Estimated by a model fitted to DFT

According to ML-predicted HSE06, the Ti_Hf-Mn_i complex in monoclinic HfO2 (remark: shallow levels aren't counted) has a +3/+2 charge-state transition energy above the VBM of 2.15 eV.

According to estimated HSE06, I replacing a N atom paired with a N atom at an interstitial site in wurtzite GaN has a fixed-charge binding energy (q = +2) of -0.71 eV.

According to ML-HSE06, one As atom in place of a host O atom in the first coordination shell of one Ge atom in place of a host Al atom in α-Al2O3 (remark: shallow levels aren't counted) has a (+2/+1) level measured from the valence band maximum of 2.03 eV.

According to ML-predicted HSE06, a complex of substitutional In on the Zr sublattice and a N_i interstitial in HfZrO4 in Pc (an ordered alloy) has a binding energy (positive if they attract) (In_Zr(0) + N_i(+3) → In_Zr–N_i(+3)) of 1.05 eV.